# Surrogate-model predictions for real and hypothetical materials (not simulated directly)

Task: estimate the ML-r²SCAN result for a neutral vacancy on the oxygen sublattice in O6Ti3V (#148) (under oxygen-rich conditions).
Answer: formation energy E_f 6.1 eV

Q: What does ML-r²SCAN give for a dilute Al dopant in Pt?
A: The dissolution energy from the elemental solute is -3.0 eV.

Q: What does ML-r²SCAN give for a pair of Au_Ir and Ir_Au antisite defects in Au3Ir12Mn (#123) (charge: 0)?
A: The close anti-site pair energy is -0.2 eV.

Q: What does ML-r²SCAN give for Fe4Zr5 (#139)?
A: The estimated bandgap is 0.0 eV.

Q: What does ML-r²SCAN+rVV10 with HSE06 band edges give for cubic rubidium hexachlorotellurate (110) grown on trigonal zirconium diselenide (0001)?
A: The VBM of Rb2TeCl6 relative to ZrSe2 is -1.1 eV.

Q: What does ML-r²SCAN+rVV10 give for a film of orthorhombic Hf3AlN(001) on hexagonal thulium(0001) (remark: this method failed a lab check)?
A: The work of interfacial separation is 2.9 J m⁻².

Task: estimate the ML-r²SCAN+rVV10 with HSE06 band edges result for C2/m CoGe(100) on I-42d ZnSiAs2(110), fit 2 (remark: this method failed a lab check).
Answer: electron Schottky barrier 1.0 eV

Task: estimate the ML-r²SCAN+rVV10 result for a neutral vacancy on the tellurium sublattice in Cu2HfTe3 (#12) (under tellurium-rich conditions).
Answer: formation energy E_f 3.1 eV

Task: estimate the ML-r²SCAN result for As3Dy9In2S8 (#1).
Answer: formation enthalpy -2.0 eV per atom

Task: estimate the ML-GGA-PBEsol result for GaHf3N(310) surface (#221).
Answer: E_surf 1.8 J m⁻²

Task: estimate the ML-HSE result for PdRuSnZr (#129).
Answer: estimated bandgap 0.0 eV

Q: What does ML-r²SCAN give for Cs2KAg (P21/m)?
A: The formation enthalpy is 0.0 eV per atom.

Q: What does ML-r²SCAN give for Au3Co on amorphous ZrO2 (remark: a learned potential made the glass)?
A: The W_sep (unrelaxed) is 0.8 J m⁻².

Q: What does ML-r²SCAN+rVV10 give for Br6FrLaSn (#149)?
A: The me* is 16 m_0.

Q: What does ML-r²SCAN give for CaSe2Tl2(11-20) surface (#156)?
A: The E_vac − E_VBM is 4.6 eV.

Task: estimate the ML-r²SCAN result for Ca3InN(100) surface (#12).
Answer: WF 3.0 eV